At the ML-r2SCAN+rVV10 level, a-Ta31As52Sb17 (remark: a learned potential made the glass) shows a formation energy of -0.2 eV/atom.
At the ML-r²SCAN level, In2Ta2Ca2Ba3O11 in P-3m1 shows a bulk modulus of 87 GPa.
At the ML-r²SCAN level, the (20-1) face of SiB4O8 in Cc (from the bulk band edges) shows an ionization energy of 9.2 eV.
At the ML-r2SCAN+rVV10 level, the (110) face of BeCsSbSe3 in Cmc21 shows a surface energy of 0.3 J/m2.
According to ML-r2SCAN+rVV10, the (021) face of Pt3NiCd8Sr2 in Pmmn has a surface energy of 1.0 J/m2.
According to ML-r²SCAN, Ir2ZnAlZrHf2 in P-6m2 has a bulk modulus of 166 GPa.
At the ML-r2SCAN+rVV10 with HSE06 band edges level, monolayer tin disulfide on a titanium nitride (100) electrode (remark: this method failed a lab check) shows an electron barrier of 0.1 eV.
At the ML-HSE06 + SOC level, the In0.375Ga0.625As0.5Sb0.5/InxGa1−xP (x = 0.875) interface on InAs0.375P0.625(001) (remark: this method failed a lab check) shows an electron barrier from the first layer into the second of 0.0 eV.
According to ML-PBEsol, ScPd6Ga in Cmmm has a shear modulus of 55 GPa.
According to an ML model of the study of adsorption in HSE06+D4 (starting from r2SCAN's structures), the (112) face of ZnLa2BaS5 in I4/mcm has an adsorption energy of CO by HSE06+D4 of -0.5 eV.
According to ML-r2SCAN+rVV10 with HSE06 band edges, the BaO-terminated barium titanate (001) (cubic perovskite type)–hafnium(0001) interface has an electron barrier of 0.0 eV.
At the ML-r²SCAN level, Zn2Rb2Si8O19 in C2 shows an estimated band gap of 4.9 eV.